Estimated by a model fitted to DFT

We ran ML-estimated r2SCAN+rVV10 on ThRh3(111) grown on trigonal GeO2(10-10) (remark: this method failed a lab check: work of separation) and found that its work of separation per unit area is 3.35 J/m2.

When ε-TaN-structured TaN(10−11) covered by Sr(111) is calculated with ML-estimated r2SCAN+rVV10 (remark: this method has passed no lab check, and failed one on pairs that react), the interface separation energy is 1.98 J/m2.